Machine-learning estimates for real and hypothetical materials.

[ML-HSE06] Ca3Mg3Te2O12 (space group Ia-3d), vacancy on the oxygen sublattice (remark: further charges may be stable): (+/0) charge transition level above the VBM = 2.48 eV
[ML-HSE06] CdCa2Se3 (space group P-3m1), vacancy on the selenium sublattice (remark: further charges may be stable): (+/0) charge transition level above the VBM = 1.66 eV
[ML-r2SCAN with HSE06 band edges] ScAlN2 (space group Pmc21), carbon substituting for nitrogen (remark: further charges may be stable): (+/0) charge transition level above the VBM = 0.92 eV
[ML-r2SCAN with HSE06 band edges] Ba2HfO4 (space group I4/mmm), chlorine substituting for oxygen (remark: further charges may be stable): (+/0) charge transition level above the VBM = 4.88 eV
[ML-HSE06] Au2Hf(SO3)2F2 (space group Cmce), vacancy on the oxygen sublattice (remark: further charges may be stable): (+/0) charge transition level above the VBM = 0.52 eV
[ML-r2SCAN+rVV10 with HSE06 band edges] AgSr2InSe4 (space group Cm), In vacancy (remark: further charges may be stable): (+/0) charge transition level above the VBM = 0.14 eV
[ML-r2SCAN with HSE06 band edges] gallium(III) arsenide (GaAs) (space group F-43m), silicon substituting for gallium (remark: further charges may be stable): (+/0) charge transition level above the VBM = 1.35 eV
[ML-HSE06] NaNO (space group P21/c), fluorine substituting for oxygen (remark: further charges may be stable): (+/0) charge transition level above the VBM = 1.39 eV